Estimated by a model fitted to DFT

Q: What does ML-predicted HSE06 give for C on N's site next to interstitial N in wurtzite AlN (P63mc) (remark: shallow levels aren't counted)?
A: The (+4/+3) CTL above the VBM is 0.18 eV.